Estimated by a model fitted to DFT

Compound & Theory & Remark & Work of separation [J/m²] \\
\hline
AgCl(100) (Fm-3m)/ZnSe2(100) (Pa-3) stack & ML-r2SCAN+rVV10 & - & 0.49 \\
LaNbO4(110) (C2/c)/SrMg2N2(10-11) (P-3m1) stack & ML-r2SCAN+rVV10 & - & 1.06 \\
CaMg2Sb2(0001) (P-3m1)/SrF2(111) (Fm-3m) stack & ML-r2SCAN+rVV10 & - & 0.6 \\
Fm-3m Au(110) on P63/mmc LaSeF(10-10) & ML-r2SCAN+rVV10 & this method failed a lab check: work of separation & 0.58 \\
LaScO3(111) (Pnma)/RbDyS2(10-14) (R-3m) stack & ML-r2SCAN+rVV10 & - & 1.1 \\
Cmc21 BaZnF4(010) on C2/m Ga2O3(100) & ML-r2SCAN+rVV10 & - & 0.66 \\
Pmn21 Ag3PS4(100) on Fm-3m MgO(100) & ML-r2SCAN+rVV10 & - & 0.57 \\
Rh(111) coating on andalusite-type Al2SiO5(001) & ML-r2SCAN+rVV10 & this method failed a lab check: a work of adhesion's change between two substrates & 1.05 \\
Ti8C5(01-12) (R-3m)/Ir3Ge7(100) (Im-3m) stack & ML-r2SCAN+rVV10 & - & 2.91 \\
Zr(10-11) (P6_3/mmc)/Ba2PbO4(001) (I4/mmm) stack & ML-r2SCAN+rVV10 & this method failed a lab check: work of separation & 3.98 \\
R-3m GaGeTe(0001) on Ibam Ba2ZnSb2(110) & ML-r2SCAN+rVV10 & - & 0.31 \\
Pm-3m TmIn3(111) on Pnnm CaBr2(010) & ML-r2SCAN+rVV10 & this method failed a lab check: work of separation & 0.42 \\